formula & space group & theory & remark & result \\
\hline
ordered Ba₂NI₀.₅Cl₀.₅ & R3̄m, No. 166 & ML-HSE06 & - & predicted VBM–CBM gap 1.89 eV \\
P6422 TaSi2(10-11) on Pa-3 MgSe2(100) & - & ML-r2SCAN+rVV10 with HSE06 band edges & this method failed a lab check & barrier height ΦBn 1.66 eV \\